Zr3TiGe2O12 (P2/c) / ML-r2SCAN, quasi-harmonic to first order / r²SCAN orientation-averaged coefficient of linear thermal expansion at 300 K 6 ×10⁻⁶ K⁻¹
TiBe6Si2O12 (P-1) / ML-r2SCAN, quasi-harmonic to first order / r²SCAN orientation-averaged coefficient of linear thermal expansion at 300 K 3 ×10⁻⁶ K⁻¹
Fe14Ni21Pd8Pt2 (Aem2) / ML-r2SCAN, quasi-harmonic to first order / r²SCAN orientation-averaged coefficient of linear thermal expansion at 300 K 11 ×10⁻⁶ K⁻¹
ordered LiTa0.125Nb0.875O3 (R3) / ML-r2SCAN / mean linear CTE at 300 K 12 ×10⁻⁶ K⁻¹
Ge2NiBe (P4/nmm) / ML-r2SCAN, quasi-harmonic to first order / r²SCAN orientation-averaged coefficient of linear thermal expansion at 300 K 13 ×10⁻⁶ K⁻¹
CaBaSi (P4/nmm) / ML-r2SCAN, quasi-harmonic to first order / r²SCAN orientation-averaged coefficient of linear thermal expansion at 300 K 14 ×10⁻⁶ K⁻¹
LuAlB2O6 (R-3) / ML-r2SCAN, quasi-harmonic to first order / r²SCAN orientation-averaged coefficient of linear thermal expansion at 300 K 4 ×10⁻⁶ K⁻¹
Zr9Dy3C4N2 (R3m) / ML-r2SCAN, quasi-harmonic to first order / r²SCAN orientation-averaged coefficient of linear thermal expansion at 300 K 6 ×10⁻⁶ K⁻¹